Q: What does ML-HSE give for Ag2SI4Cl2 (C2/m)?
A: The predicted minimum vertical gap between the valence and conduction bands is 1.7 eV.

Q: What does ML-HSE give for Cu2YFrBr4 (I222)?
A: The predicted minimum vertical gap between the valence and conduction bands is 3.3 eV.

Q: What does ML-HSE give for Ca2Be5O7 (C2)?
A: The predicted minimum vertical gap between the valence and conduction bands is 6.4 eV.

Q: What does ML-HSE give for AlBeSeS (P21/c)?
A: The predicted minimum vertical gap between the valence and conduction bands is 3.0 eV.

Task: estimate the ML-HSE result for VAlO3 (P1).
Answer: predicted minimum vertical gap between the valence and conduction bands 2.7 eV

Task: estimate the ML-HSE result for InY2NaS4 (R-3m).
Answer: predicted minimum vertical gap between the valence and conduction bands 2.7 eV

Q: What does ML-HSE give for Al2KTe3I (Cm)?
A: The predicted minimum vertical gap between the valence and conduction bands is 2.9 eV.

Q: What does ML-HSE give for ordered In1.875Ga0.125O3 (R-3)?
A: The predicted minimum vertical gap between the valence and conduction bands is 2.6 eV.

Q: What does ML-HSE give for ScTaO4 (scandium tantalate) (Cmc21)?
A: The predicted minimum vertical gap between the valence and conduction bands is 5.2 eV.

Q: What does ML-r2SCANh give for NbAlLi4O6 (C2)?
A: The predicted minimum vertical gap between the valence and conduction bands is 5.3 eV.

Task: estimate the ML-r2SCAN+U result for TaMg2CuO6 (P21/c).
Answer: predicted minimum vertical gap between the valence and conduction bands 1.1 eV

Task: estimate the ML-HSE result for SrAgSF (P4/nmm).
Answer: predicted minimum vertical gap between the valence and conduction bands 2.3 eV

Q: What does ML-HSE give for ordered AlAs0.25P0.75 (Amm2)?
A: The predicted minimum vertical gap between the valence and conduction bands is 2.1 eV.

Q: What does ML-HSE give for MnK4Si2O7 (Cc)?
A: The predicted minimum vertical gap between the valence and conduction bands is 3.9 eV.

Task: estimate the ML-r²SCAN result for W2BiLaN6 (C2/c).
Answer: predicted minimum vertical gap between the valence and conduction bands 2.3 eV

Task: estimate the ML-r2SCAN+rVV10 result for ordered Cr3MoSe4I1.5Br2.5 (Pmm2).
Answer: predicted minimum vertical gap between the valence and conduction bands 0.6 eV

Task: estimate the ML-HSE06+D3 result for Zn4CaLi6P2O13 (P-1).
Answer: predicted minimum vertical gap between the valence and conduction bands 5.3 eV

Q: What does ML-r2SCAN+U give for In6F13 (P-1)?
A: The predicted minimum vertical gap between the valence and conduction bands is 2.6 eV.

Q: What does ML-HSE give for TaO4B (Pmma)?
A: The predicted minimum vertical gap between the valence and conduction bands is 4.4 eV.

Q: What does ML-GW (G0W0@r2SCAN) give for CuTiO3 (copper titanate) (P-1)?
A: The predicted minimum vertical gap between the valence and conduction bands is 2.4 eV.

Q: What does ML-r2SCAN+rVV10 give for Bi2AgZrBa3SbS10 (Cmc21)?
A: The predicted minimum vertical gap between the valence and conduction bands is 1.2 eV.

Q: What does ML-r²SCAN give for Ca4MgGe7O19 (Cmm2)?
A: The predicted minimum vertical gap between the valence and conduction bands is 3.8 eV.

Q: What does ML-HSE give for GeAl2Te4 (P-42m)?
A: The predicted minimum vertical gap between the valence and conduction bands is 1.3 eV.

Q: What does ML-HSE give for C11H15Cl6NO3 (P21)?
A: The predicted minimum vertical gap between the valence and conduction bands is 5.3 eV.